Estimated by a model fitted to DFT

{"formula": "GaAs (gallium monoarsenide)", "case": "copper–tellurium defect pair (Cu(i)–Te(As))", "xc": "ML-estimated hybrid DFT (HSE06)", "remark": "shallow levels aren't counted", "transition level (+2/0) above Ev [eV]": 0.95}
{"formula": "cubic boron monoarsenide", "sg": "F-43m, #216", "case": "carbon–barium defect pair (C(B)–Ba(B))", "xc": "estimated hybrid DFT (HSE06)", "remark": "shallow levels aren't counted", "acceptor level (0/-1) below Ec [eV]": 0.06}
{"formula": "4H-SiC", "sg": "P63mc", "case": "P on C's site next to Ta on C's site", "xc": "surrogate hybrid DFT (HSE06)", "remark": "shallow levels aren't counted", "donor level (+1/0) above Ev [eV]": 2.62}
{"formula": "AlN (aluminium nitride)", "case": "rhenium–calcium defect pair (Re(Al)–Ca(Al))", "xc": "surrogate hybrid DFT (HSE06)", "pair binding energy for Ca(Al)^0 + Re(Al)^+2 ⇌ (Ca(Al)–Re(Al))^+2 (positive means attraction) [eV]": 1.07}
{"formula": "c-diindium trioxide", "case": "gallium–carbon defect pair (Ga(O)–C(In))", "xc": "surrogate hybrid DFT (HSE06)", "remark": "shallow levels aren't counted", "transition level (+4/+2) above Ev [eV]": 1.61}
{"formula": "monoclinic HfO2", "sg": "P21/c", "case": "C on O's site next to interstitial vanadium (V, which isn't a vacancy)", "xc": "ML-hybrid DFT (HSE06)", "remark": "shallow levels aren't counted", "transition level (+3/+1) below Ec [eV]": 3.43}
{"formula": "zinc blende ZnS", "case": "scandium–magnesium defect pair (Sc(Zn)–Mg(Zn))", "xc": "surrogate hybrid DFT (HSE06)", "pair binding energy for neutral defects (positive means attraction) [eV]": 0.08}
{"formula": "monoclinic zirconium(IV) oxide", "case": "lithium–iron defect pair (Li(Zr)–Fe(Zr))", "xc": "estimated hybrid DFT (HSE06)", "remark": "shallow levels aren't counted", "transition level (-2/-4) above Ev [eV]": 2.1}